Surrogate-model predictions

Im-3m Ta(111) on P4mm BaTiO3(110) was studied in ML-predicted r2SCAN+rVV10 (remark: this method failed a lab check: work of separation), where its work of separation equals 2.32 J/m².
R-3c LaCuO3(11-20) on Fm-3m NiSi2(110) was studied in ML-predicted r2SCAN+rVV10, where its work of separation equals 3.47 J/m².